Rough figures, taken from calculations and perturbed at random.

The entry for Vac_Nb-mediated Pd_Nb diffusion in bcc Nb records the approximate r²SCAN vacancy formation energy (E_vf) as about 3.10 eV.
In this work, the vacancy formation energy (E_vf) for Vac_Mo-mediated Mg_Mo diffusion in bcc Mo at the approximate r²SCAN level is about 2.51 eV.
The table lists the approximate r²SCAN vacancy formation energy (E_vf) for Vac_Cu-mediated Ni_Cu diffusion in fcc Cu as about 0.5 eV.
Applied to Vac_Ru-mediated Al_Ru diffusion in hcp Ru, approximate r²SCAN gives the vacancy formation energy (E_vf) as 3.1 eV.
